Estimated by a model fitted to DFT

With ML-estimated HSE06, we obtain for As on Al's site next to interstitial O in θ-Al2O3 (C2/m) (remark: shallow levels aren't counted) a (0/2+) CTL below the CBM of 4.84 eV. With ML-HSE06, we obtain for Nb on Hf's site next to interstitial Li in monoclinic HfO2 (P21/c) (remark: shallow levels aren't counted) a (0/1+) CTL below the CBM of 1.54 eV.